Estimates, from a fitted model

For each compound: ML-estimated second-order elastic constant C11 [GPa]; ML-estimated formation enthalpy [eV/atom]; ML-estimated bulk modulus [GPa]
As0.2P0.8 | 145 -0.04 30
Fe0.2Mn0.8 | 161 -0.04 120
CuBr2F6 | 31.2 -1.2 14
SrBr0.98Cl0.02F | 88 -3.4 50
Rh3YbSi7 | 266 -0.64 170
Ni3Mg | 188 -0.16 130
SnEu | 77 -0.8 39
Ag0.9Pt0.1 | 159 -0.03 120
Cu0.892Ga5.003In0.5Se7.605 | 68 -0.69 44
Ti0.7Nb0.3C0.91 | 536 -0.9 260
Mo7V4 | 402 -0.10 230
Au2Ta17 | 295 -0.07 210
CeMg2Hg2Te6 | 52 -0.8 31
PbO0.2S0.8 | 98 -0.60 49
W6Ta2Y | 340 0.01 240
cubic NbMn [Im-3m] | 296 -0.15 170
Mg5K2Si3 | 75 -0.23 36
Sr2Ta2Zn2O9 | 193 -2.9 120
AgH | 83 0.19 55
CoRbBr3 | 29.7 -1.3 17
Mg7Hf3SeO16 | 259 -3.1 150
Cu0.8C0.2 | 220 0.29 140
GaAs0.92P0.08O4 | 60 -1.9 41
Ga7GeBiO8 | 172 -1.8 110
Sn7Se3 | 63 -0.27 40
InCo | 177 -0.03 120